Estimates, from a fitted model

Columns: ML-estimated static dielectric constant; ML-estimated formation enthalpy [eV per atom]
Na₃Tl₃InGaS₆: 17.8 -0.8
NaI₀.₈F₀.₂: 7.2 -1.7
orthorhombic BaNaPO₄ (Cmcm): 10.2 -3.0
Ba2Tb0.4Bi0.6NbCe0.018O6.04: 75 -3.0
Zn₀.₇₅LiMg₀.₂₅NbO₄: 15.1 -2.6
Ge0.06Si0.94B5.67: 12.9 0.31
Ba₂SrMoO₆: 25.8 -2.9
Ca₂NdSbO₆: 17.4 -3.0
Ba₂Mg₃Ni₂WO₁₀: 12.7 -2.6
LaTiSbO₆: 21.9 -2.9
La₀.₉₈Fe₀.₈₅Mn₀.₁₅O₃: 31.3 -2.9
LiZnNbS4: 13.6 -1.1
C₄H₂O₂NSBr: 4.30 -0.18
V₄CaO₁₁: 13.4 -2.6
Sr1.8Ba0.2InNbLa0.036O6.054: 26.5 -2.9
cubic SiV₄S₈ (F4̄3m): 12.7 -1.1
SmIn3B4O12: 11.9 -2.6
HoTm3ScAg3O9: 15.6 -2.9
EuTaIrO₆: 20.6 -2.5
LiTcO₄: 6.9 -1.7
Ba₂Bi₃LuO₁₈P₄: 20.6 -2.6
TbMn₂Se₅: 17.8 -1.1
Y₄Ge₃O₁₂: 10.0 -3.1
Ca₄Y₃ErO₁₀: 17.9 -3.6
Li₃LaSb₂: 22.3 -0.9
CsMgF₃: 7.2 -3.6
La₁₁Ta₃Ga₄O₃₀: 23.3 -3.4
LiTaN₂: 85 -1.2
Hf₃Mo₂Ir₂O₁₆: 14.8 -2.4
Sn₃P₄O₁₂: 10.3 -2.1
KSm₃NiF₁₂: 9.1 -3.8
PbSn₀.₈₆Ti₀.₁₄O₃: 96 -1.7